Estimates from a network trained on simulations for possibly hypothetical materials:

When IrNiZr$_{2}$ (space group P2$_{1}$/m) is calculated with ML-DFT (r2SCAN), the ΔE$_{f}$ is -0.7 eV atom⁻¹.